The following values are all machine-learning estimates of the named functional's results, rather than calculations or measurements. Some random noise has been added.

With exchange and correlation described by estimated HSE06, the neutral binding energy (referenced to the two isolated neutral defects, positive if pairing is favoured) for a single Cl atom replacing Ge next to substitutional Na on the Ge site in germanium is 3.1 eV.
For SiGe, ordered as zinc blende (the real alloy is random) containing the Sc interstitial and the Se_Ge substitutional defect as nearest neighbours, the pairing energy (isolated neutral defects minus neutral pair, positive if bound) at the estimated HSE06 level of theory is 1.7 eV.
Note that the estimated HSE06 interstitial detachment energy (cost of moving the added interstitial far from the cluster, all species neutral) for the complex formed when a single Cl interstitial joins a cluster of one B substituted next to a vacancy in germanium is about 3.4 eV.
Entry for Sb occupying one Si site immediately neighbouring the Zr-on-Si substitution in SiGe, ordered as zinc blende (the real alloy is random): estimated HSE06 association energy (energy released on pairing, with all species neutral) = 0.1 eV.
In the estimated HSE06 description of the Sc_i defect and Ca occupying one Ge site in adjacent positions in the SiGe (F-43m) lattice, the neutral-pair binding energy (positive when the pair is more stable than its separate neutral parts) is about 2.8 eV.
The estimated HSE06 number for the pair binding strength (energy by which the neutral pair lies below its separate neutral constituents) of an extra vanadium atom between lattice sites and the Ru_Ge substitutional defect side by side in SiGe, ordered as zinc blende (the real alloy is random) is 1.8 eV.
Property: incremental interstitial binding energy; system: a single Ru interstitial added to a vacancy decorated with two Si on adjacent substitutional sites in Ge (remark: all defects neutral); estimated HSE06 value: 4.9 eV.
Within the estimated HSE06 approximation, the binding energy (energy released when two neutral defects form a neutral pair) for Y occupying one Si site immediately neighbouring substitutional P in silicon takes the value 2.0 eV.
Q: What is the estimated HSE06 cumulative binding energy for the vacancy-dopant cluster Mg3SbV in Ge (Fd-3m) (remark: all defects neutral)? A: 5.0 eV.
For reference, the estimated HSE06 defect-defect binding energy for SiGe, ordered as zinc blende (the real alloy is random) with a single Ni atom replacing Ge sitting right next to Se occupying one Si site (remark: all defects neutral) is 2.0 eV.
The estimated HSE06 value of the binding energy for Ni substituting for Ge adjacent to W occupying one Si site in SiGe, ordered as zinc blende (the real alloy is random) (remark: all defects neutral) is 1.13 eV.
Applied to Si with Y on a host lattice site sitting right next to substitutional Mg, estimated HSE06 gives the association energy (energy released on pairing, with all species neutral) as 2.63 eV.
Estimated total binding energy (fully separated minus clustered, neutral charge states throughout) for a complex of one vacancy and three S and one Be on adjoining lattice sites in germanium (estimated HSE06): 7.31 eV.
What does estimated HSE06 give for the pair dissociation energy (energy needed to split the neutral pair into isolated neutral defects) of the first-neighbour pair formed by Cd on the Ge sublattice and Nb substituting for Ge in SiGe? 1.2 eV.
